Surrogate-model predictions

According to ML-r²SCAN+rVV10, P6/mmm ZrB2 (0001) on I-42d CdGeAs2 (110) (remark: this method failed a lab check: work of separation) has an interface separation energy of 2.94 J m⁻².

According to ML-r²SCAN+rVV10, P42/mnm RuO2 (110) on P63/mmc Zr (10-10) has an interface separation energy of 6.24 J m⁻².

At the ML-r²SCAN+rVV10 level, Pm-3m HoHg(100) on P21/c TaON(100) (remark: this method failed a lab check: work of separation) shows an interface separation energy of 3.15 J m⁻².

According to ML-r²SCAN+rVV10, Pnma FeB (110) on Fm-3m Cs2PbCl6 (110) (remark: this method failed a lab check: work of separation) has an interface separation energy of 0.9 J m⁻².

According to ML-r²SCAN+rVV10, I4/mcm Ta2Si(112) on Fd-3m LaNi2(111) has an interface separation energy of 3.36 J m⁻².

At the ML-r²SCAN+rVV10 level, C2/m Ni3Sn4(001) on I-4 Ni3P(100) shows an interface separation energy of 2.8 J m⁻².

According to ML-r²SCAN+rVV10, P63/mmc YSF (0001) on Pnma BaBr2 (100) has an interface separation energy of 0.6 J m⁻².

At the ML-r²SCAN+rVV10 level, I4/mmm Ba4As2O (001) on F-43m ZnS (110) shows an interface separation energy of 1.05 J m⁻².

At the ML-r²SCAN+rVV10 level, Pm-3n Nb3Pt (100) on P21212 Pd7Se4 (010) shows an interface separation energy of 4.09 J m⁻².

According to ML-r²SCAN+rVV10, P4/mbm V3B2 (100) on Pm-3m ZrRh3 (110) has an interface separation energy of 5.73 J m⁻².

At the ML-r²SCAN+rVV10 level, Pm-3m Pd3Sn(111) on R-3m Ba3P2O8(0001) (remark: this method failed a lab check: work of separation) shows an interface separation energy of 0.52 J m⁻².

According to ML-r²SCAN+rVV10, Pm-3m ThTe (100) on P-4m2 Ga2AsP (112) [zincblende (110)] (remark: this method failed a lab check: work of separation) has an interface separation energy of 2.57 J m⁻².

According to ML-r²SCAN+rVV10, Fm-3m YH2(110) on Cmc21 Si2N2O(110) (remark: this method failed a lab check: work of separation) has an interface separation energy of 2.24 J m⁻².

According to ML-r²SCAN+rVV10, P63/mmc Ti2AlC (0001) on Fm-3m Cu (100) has an interface separation energy of 4.38 J m⁻².

At the ML-r²SCAN+rVV10 level, R-3m Ti8C5 (01-12) on Pm-3m KMgF3 (100) (remark: this method failed a lab check: work of separation) shows an interface separation energy of 0.68 J m⁻².

At the ML-r²SCAN+rVV10 level, Cmcm CrB (010) on P63/mcm Nb5N6 (10-10) shows an interface separation energy of 4.14 J m⁻².

According to ML-r²SCAN+rVV10, P6/mmm ScB2 (11-20) on P63mc GaN (11-20) (remark: this method failed a lab check: work of separation) has an interface separation energy of 3.01 J m⁻².

According to ML-r²SCAN+rVV10, P21212 Pd7Se4 (010) on C2/m TaSb2 (001) has an interface separation energy of 2.97 J m⁻².

According to ML-r²SCAN+rVV10, P4/mmm FePt(100) on Pm-3m YMg(111) has an interface separation energy of 3.6 J m⁻².

According to ML-r²SCAN+rVV10, Pm-3m MgAu (110) on Pm-3m NiAl (110) has an interface separation energy of 2.38 J m⁻².

At the ML-r²SCAN+rVV10 level, K(110) on TaN(10−10) (tungsten carbide structure) (remark: this method has passed no lab check, and failed one on pairs that react) shows a work of interfacial separation per unit area of 1.19 J m⁻².

According to ML-r²SCAN+rVV10, P63/mcm Ti5Si3 (10-10) on R-3c InF3 (10-14) (remark: this method failed a lab check: work of separation) has an interface separation energy of 3.39 J m⁻².

According to ML-r²SCAN+rVV10, Pmn21 Ag3AsS4(010) on I222 Ag2BaSnS4(010) has an interface separation energy of 0.44 J m⁻².

At the ML-r²SCAN+rVV10 level, P21/m Pt6Si5 (001) on P63/mmc Ru (0001) shows an interface separation energy of 4.54 J m⁻².

At the ML-r²SCAN+rVV10 level, Pm-3m YMg(110) on P4/nmm ThOTe(001) (remark: this method failed a lab check: work of separation) shows an interface separation energy of 1.09 J m⁻².

According to ML-r²SCAN+rVV10, R-3m CuRhO2 (10-14) on P63/mmc BN (0001) has an interface separation energy of 0.31 J m⁻².

According to ML-r²SCAN+rVV10, I4/mmm OsAl2 (001) on P42/mnm TiO2 (100) has an interface separation energy of 1.74 J m⁻².

At the ML-r²SCAN+rVV10 level, P4/mmm PdHg (111) on Fm-3m Ir2P (100) shows an interface separation energy of 3.1 J m⁻².

At the ML-r²SCAN+rVV10 level, R-3m Ba2PCl(0001) on R-3m RbDyS2(0001) shows an interface separation energy of 0.11 J m⁻².

At the ML-r²SCAN+rVV10 level, R-3c GaF3 (01-12) on F-43m BeS (110) shows an interface separation energy of 0.95 J m⁻².

According to ML-r²SCAN+rVV10, P63/mmc Mg (0001) on I4/mcm Pt3Ge (101) has an interface separation energy of 3.06 J m⁻².

According to ML-r²SCAN+rVV10, Fm-3m Cu (100) on P-3m1 Ti2O (0001) has an interface separation energy of 4.31 J m⁻².